Estimates, from a fitted model

compound | ML-estimated Poisson's ratio
Rh3Au2Se2I9Br2: 0.29
RhBr3: 0.27
Ti6AlSiIn4: 0.26
hexagonal Ta2CSn (P63/mmc): 0.30
SrH4SO6: 0.34
Zr3Mo2C2O3: 0.28
cubic PtCoMn (Fm-3m): 0.31
Sc0.08Ti0.92N0.93: 0.22
VNiCo: 0.31
PtV3Si4: 0.27
Ga2Cr3: 0.25
V6Zr11C12N5: 0.22
TiZnAs2Pt2: 0.34
NbC0.7712Ir0.1928: 0.28
Be0.3Ni2.7C: 0.35